Surrogate-model predictions

Task: estimate the ML-estimated HSE06 result for Y_{Si}–Se_{Si} in diamond cubic Si (space group No. 227).
Answer: pairing energy for neutral pair from neutral constituents (energy released on pairing) 1.93 eV

Task: estimate the estimated HSE06 result for N on O's site next to interstitial Fe in beta-Ga2O3 (space group C2/m).
Answer: pairing energy for neutral pair from neutral constituents (energy released on pairing) 1.98 eV